{"compound": "IrW₃B₃", "space_group": "Cmcm", "method": "ML-DFT-r2SCAN", "spin-orbit-corrected cohesive energy E_coh [eV per atom]": 7.12}
{"compound": "ScGeSe₃", "space_group": "P-31m", "method": "ML-r2SCAN+rVV10", "predicted V(dE_g/dV) [eV]": 3.18}